Values estimated by a neural network for real and hypothetical materials (not simulated directly)

ML-DFT (r2SCAN) run on H19C19N5Cl2O6 (space group P3) finished: electron effective mass = 12.4 m₀
ML-DFT (r2SCAN) run on Na3Rb5V4O14 (space group C2/c) finished: electron effective mass = 16.1 m₀
ML-r2SCAN+rVV10 run on PbTl2Te2 (space group R-3m) finished: electron effective mass = 0.180 m₀
ML-r2SCAN+rVV10 run on C11H13MoO (space group P21) finished: electron effective mass = 11.2 m₀
ML-DFT (r2SCAN) run on Pt4Sn4Ti2TaZr (space group P-1) finished: electron effective mass = 1.29 m₀
ML-DFT (r2SCAN) run on EuNa3Si2O7 (space group P63/mmc) finished: electron effective mass = 13.9 m₀
ML-DFT (r2SCAN) run on In11YLi27N21 (space group P21/c) finished: electron effective mass = 0.269 m₀
ML-r2SCAN+U run on Ag2LaSr3O8 (space group P1) finished: electron effective mass = 2.69 m₀
ML-DFT (r2SCAN) run on LiSr2O2Cl (space group R-3m) finished: electron effective mass = 0.59 m₀
ML-DFT (r2SCAN) run on elpasolite LuNaK2F6 finished: electron effective mass = 0.54 m₀
ML-r2SCAN+U run on TaTiMg2O6 (space group P21/m) finished: electron effective mass = 2.09 m₀
ML-r2SCAN+rVV10 run on Hg3TeS2F6 (space group P-3m1) finished: electron effective mass = 0.64 m₀
ML-r2SCAN+rVV10 run on C13H13N5O (space group P-1) finished: electron effective mass = 6.4 m₀
ML-DFT (r2SCAN) run on Cs6HgPb5F19 (space group R-3) finished: electron effective mass = 5.5 m₀
ML-r2SCAN+U+rVV10 run on FePbBr6 (space group C2) finished: electron effective mass = 2.19 m₀
ML-r2SCAN+rVV10 run on MnCa2BaSe4 (space group Cmcm) finished: electron effective mass = 0.61 m₀
ML-DFT (r2SCAN) run on TaSm2NaO6 (space group P21/c) finished: electron effective mass = 2.61 m₀
ML-DFT (r2SCAN) run on Mo2CuFeCa4O12 (space group P1) finished: electron effective mass = 2.41 m₀
ML-r2SCAN+rVV10 run on SrLiKBr4 (space group P21/m) finished: electron effective mass = 0.40 m₀
ML-r2SCAN+rVV10 run on Na2Li3Pa5Se15 (space group P-1) finished: electron effective mass = 13.6 m₀
ML-DFT (r2SCAN) run on Be2Si3CP4 (space group F222) finished: electron effective mass = 0.34 m₀
ML-r2SCAN+U run on VSn2O6 (space group Amm2) finished: electron effective mass = 2.9 m₀
ML-DFT (r2SCAN) run on Ga2ScBa3O8 (space group C2/m) finished: electron effective mass = 3.3 m₀
ML-DFT (r2SCAN) run on Sn8AlNbRa2O20 (space group P1) finished: electron effective mass = 1.07 m₀
ML-r2SCAN+U+rVV10 run on W8Cu7PbO32 (space group P1) finished: electron effective mass = 10.5 m₀
ML-DFT (r2SCAN) run on Tm4O7BCl (space group P21/c) finished: electron effective mass = 2.20 m₀
ML-r2SCAN+rVV10 run on C4H8P16O2 (space group P-1) finished: electron effective mass = 1.53 m₀
ML-r2SCAN+rVV10 run on ordered Sr0.5Ca0.5YF5 (space group P-1) finished: electron effective mass = 1.14 m₀
ML-DFT (r2SCAN) run on Sc2(C2O4)(HPO3)2·4H2O (space group P-1) finished: electron effective mass = 13.0 m₀
ML-r2SCAN, over all directions run on BeSe (space group F-43m) finished: electron effective mass = 0.36 m₀
ML-r2SCAN+rVV10 run on BiTbCl6 (space group C2) finished: electron effective mass = 2.8 m₀
ML-r2SCAN+rVV10 run on Hg5H8CN5 (space group Cc) finished: electron effective mass = 0.45 m₀